# Surrogate-model predictions for possibly hypothetical materials (not simulated directly)

Within ML-r²SCAN+rVV10, monoclinic Cs$_2$PbHg$_2$S$_4$ (C2/m, monoclinic) is found to have an enthalpy of formation of -0.8 eV/atom. monoclinic Si$_2$GeS$_6$O$_{18}$ (C2/c, monoclinic) was studied in ML-r²SCAN+U+rVV10, where its enthalpy of formation equals -1.6 eV/atom. Within ML-r²SCANh, Ca15Ru(O2)16 (I4/mmm) is found to have an enthalpy of formation of -1.9 eV/atom. monoclinic K$_3$LuZnH$_2$NF$_7$ (P2$_1$, monoclinic) was studied in ML-DFT-r2SCAN, where its enthalpy of formation equals -2.7 eV/atom.